Properties predicted by machine learning for possibly hypothetical materials.

ML-r2SCAN+rVV10 gives an AlP(110)/Zn2PN3(100) stack (remark: this method failed a lab check) a work of interfacial separation of 1.22 J m-2.

ML-HSE06 + spin-orbit coupling predicts that the junction between InP and In0.625Al0.375As0.625P0.375, pseudomorphic on GaSb(001) (remark: this method failed a lab check) has a conduction band offset of In0.625Al0.375As0.625P0.375 with respect to InP of 0.17 eV.

ML-r2SCAN on a learned potential's paths predicts that Sc migration by the vacancy mechanism in ScGa3N4 (Cm) (charge: 3, path: the easiest) has a barrier height for migration of 1.20 eV.

ML-r2SCAN meta-GGA gives a neutral zinc vacancy in Al2ZnPd2 (P4/mbm, no. 127) (Zn-rich chemical potentials) a formation energy of 0.95 eV.

ML-r2SCAN+rVV10 gives a TbMg(100)/Hf(0001) stack (remark: this method failed a lab check) a work of interfacial separation of 2.55 J m-2.

ML-r2SCAN+rVV10 with HSE06 band edges gives hexagonal C(0001)/cubic CdSe(110) (remark: this method failed a lab check) a Φ_Bn of -0.03 eV.

ML-r2SCAN+rVV10 on a learned potential's paths predicts that diffusion of interstitial selenium in ordered Hg0.5Zn0.5Se (P-4m2, no. 115) (path: the easiest) has a barrier height for migration of 0.21 eV.

ML-r2SCAN+rVV10 gives C9H11BO4 (P-1) an effective mass of holes of 6.1 m0.

ML-HSE06 on a learned potential's paths gives diffusion of interstitial cadmium in CdSnAs2 (cadmium tin diarsenide) (I-42d, no. 122) (ion charge: 2, path: the easiest) a barrier height for migration of 0.47 eV.

ML-r2SCAN with HSE06's shift gives melt-quenched amorphous 81.7SiO2–9.5Al2O3–8.9B2O3 (mol%) (remark: a learned potential made the glass; this method failed a lab check) a predicted Tauc bandgap E_g of 7.34 eV.

ML-r2SCAN+rVV10 predicts that AsInSn2S5 (Cmc21, no. 36) has an effective mass of holes of 0.81 m0.

ML-r2SCAN+rVV10 predicts that monolayer Bi2Te3 on W(110) has a work of adhesion W_adh for rigid separation of 3.25 J m-2.

ML-r2SCAN with HSE06's shift predicts that melt-quenched amorphous Zr0.6Hf0.4O1.455N0.364 (remark: a learned potential made the glass; this method failed a lab check) has a predicted Tauc bandgap E_g of 3.70 eV.

ML-r2SCAN meta-GGA predicts that the Ag3Cu4Mn(01-18) surface (R-3m, no. 166) has an E_vac − E_F of 4.46 eV.

ML-HSE06 hybrid DFT predicts that Ba2YGaTe5 (P-1) has a high-frequency dielectric constant of 6.82.

ML-HSE06 hybrid DFT gives a (11-1) slab of YTaO4 (yttrium orthotantalate) (C2/c, no. 15) (from the bulk band edges) a valence band maximum below the vacuum level of 6.44 eV.